Surrogate-model predictions for materials that may not exist:

monoclinic Sr8Mn3Te9Se2 in Pm, monoclinic by ML-r2SCAN+rVV10 → mean electron effective mass 0.70 m_e
monoclinic Ca3Cd2As4 in C2/m, monoclinic, (010) slab by ML-r2SCAN+rVV10 → surface energy 0.88 J/m2
InP/Zn0.1875Cd0.8125Se on InP(001) by ML-HSE06 with spin–orbit coupling (remark: this method failed a lab check) → electron barrier from the first layer into the second -0.23 eV
a-SiO2/(Ba,Sm)Ox/a-HfO2 (Ba:Sm = 50:50 in the interlayer) by ML-r2SCAN (remark: a learned potential made the glass; this method failed a lab check; the HfO2 is largely crystalline) → threshold shift -1.003 V
cubic ordered In0.75Al0.25P in P-43m, cubic, substitutional N on the In site (NIn) by ML-HSE06 (remark: further charges may be stable) → transition level above valence band (0/-1) 1.49 eV
rhombohedral Y2GeTe4 in R-3m, rhombohedral by ML-r2SCAN+rVV10 → shear modulus 17.5 GPa
RuPt3W4 in P1 by ML-r2SCAN, quasi-harmonic to first order → mean linear thermal expansion at 300 K by r2SCAN 6.4 10⁻⁶/K
trigonal Ca2Zn2As3 in P-3, trigonal by ML-HSE06 → electronic permittivity 10.2
orthorhombic Hf4GaC2 in Cmcm, orthorhombic by ML-PBEsol → phonon-limited resistivity at 300 K 31.2 μΩ cm
triclinic BaSr2CuF8 in P-1, triclinic by ML-r2SCAN+U → estimated band gap 3.46 eV
hexagonal Zn(0001) deposited on orthorhombic perovskite YScO3(001) by ML-r2SCAN+rVV10 with HSE06 band edges (remark: this method failed a lab check) → electron barrier 2.90 eV
VIr3 on top of β-Ga2O3(100) by ML-r2SCAN → interface energy 2.45 J/m²
Ge/AlxGa1−xAs (x = 0.1875), strained to Si0.25Ge0.75 (001) by ML-HSE06 with spin–orbit coupling (remark: this method failed a lab check) → electron barrier from the first layer into the second 0.06 eV
monoclinic BaRuAs2 in P2/m, monoclinic by ML-r2SCAN+rVV10 → estimated band gap 0.00 eV
CdSbSe2Cl in Pnma, (120) surface, from the bulk band edges by ML-r2SCAN+rVV10 → ionization energy 5.99 eV
orthorhombic Cs3ZrGa3Te8 in Pnnm, orthorhombic, substitutional Er on the Zr site (ErZr) by ML-r2SCAN+rVV10 with HSE06 band edges (remark: further charges may be stable; 4f levels left out) → transition level above valence band (0/-1) 0.20 eV
GaAs0.0625Sb0.9375/In0.0625Ga0.9375P0.3125Sb0.6875 on CdS(001) by ML-HSE06 with spin–orbit coupling (remark: this method failed a lab check) → hole barrier from the first layer into the second 0.28 eV
GaSb/In0.125Al0.1875Ga0.6875As on AlAs0.75Sb0.25(001) by ML-HSE06 with spin–orbit coupling (remark: this method failed a lab check) → hole barrier from the first layer into the second 1.01 eV
hexagonal ThNiSi in P-62m, hexagonal by ML-r2SCAN → shear modulus 52 GPa
orthorhombic Ca5Al2P6 in Pbam, orthorhombic, substitutional C on the P site (CP) by ML-HSE06 (remark: further charges may be stable) → transition level above valence band (0/-1) 0.49 eV
PbSnO3/PbTixGe1−xO3 (x = 0.25), strained to K0.5Ag0.5NbO3 (001) by an ML model of a dielectric-dependent hybrid with spin–orbit coupling (remark: this method failed a lab check) → hole barrier from the first layer into the second -0.41 eV
1L ZrSe3 supported on PdBi2 by ML-r2SCAN+rVV10 with HSE06 band edges (remark: this method failed a lab check) → electron barrier 0.41 eV
orthorhombic Hf3O2S4 in Pnnm, orthorhombic, native Hf interstitial (Hf_{i}) by ML-r2SCAN with HSE06 band edges (remark: further charges may be stable) → transition level above valence band (+1/0) 2.46 eV
tetragonal Ce2CuIn8 in P4/mmm, tetragonal, (101) slab by ML-r2SCAN → work function 3.76 eV